All values below are estimates from a machine-learned model of what the named method would give, not calculations or measurements. Some random noise has been added.

At the ML-r2SCAN level, the segregation energy (dopant energy at the best interface site minus that inside the semiconductor) for the Na interstitial at the interface between Y5Ge3 (Mn5Si3 type) and Si(111) (remark: an idealized interface) is -0.8 eV.
This section concerns a complex of substitutional Be on the Ge site and Ca occupying one Ge site at nearest-neighbour separation in SiGe, ordered as zinc blende (the real alloy is random) (remark: all defects neutral), whose pair binding energy in ML-HSE06 is about 1.4 eV.
ML-r2SCAN puts the interfacial work of separation for the Ag(111)/Ti2N(101) (anti-rutile structure) boundary decorated with N at a coverage of 0.73 ML (remark: not checked against measurements) at 0.8 J/m2.
In the case of the Ni interstitial located at the Ge(001)/NbPtSi boundary (remark: an idealized interface), the interfacial segregation energy from ML-r2SCAN is -1.7 eV.
Note on the nearest-neighbour configuration of one H atom in an interstitial position and Sr on a host lattice site in silicon (remark: all defects neutral): binding energy with ML-HSE06 is about 2.3 eV.
If ML-r2SCAN is used for one vanadium atom in an interstitial position at the SiGe(110) face beneath a layer of Ca (remark: an idealized interface), the resulting segregation energy per dopant atom is -0.7 eV.
The association energy (energy released on pairing, with all species neutral) for an interstitial Cl atom with Li at an interstitial site as its nearest neighbour in Ge (Fd-3m), according to ML-HSE06, is -0.2 eV.
For reference, the ML-HSE06 neutral-state binding energy for the 1NN complex of substitutional Sb on the Si site with an extra Cu atom between lattice sites in Si (Fd-3m) is 0.10 eV.
Using ML-HSE06, we find that the neutral-pair binding energy for the Cd_Ge substitutional defect and an extra Ni atom between lattice sites on neighbouring sites in Ge (Fd-3m) is about 1.3 eV.
The ML-r2SCAN prediction for the dopant segregation energy of Se substituting for Si at an interface site in the NiSi (MnP type)/SiGe(001) stack (remark: an idealized interface) is -2.00 eV.
In ML-HSE06, the neutral binding energy (referenced to the two isolated neutral defects, positive if pairing is favoured) associated with Mn on the Si sublattice in the first coordination shell of the As_O substitutional defect in orthorhombic Si2N2O is 2.63 eV.
The ML-HSE06 prediction for the neutral binding energy (referenced to the two isolated neutral defects, positive if pairing is favoured) of a single Cr interstitial as a nearest neighbour of Fe on a host lattice site in Ge (Fd-3m) is about 2.5 eV.
The short answer is that the ML-HSE06 pair stabilization energy (energy saved by combining two neutral defects into a neutral complex) for a defect pair in rutile TiO2 with Br at a site normally held by O next to the Co_i defect is -0.7 eV.
The dopant segregation energy (positive if the dopant prefers the semiconductor interior to every interface site) obtained with ML-r2SCAN for Hf at an interstitial site at the interface that Ge(110) forms with VSi2 (CrSi2 type) (remark: an idealized interface) is about -3.6 eV.
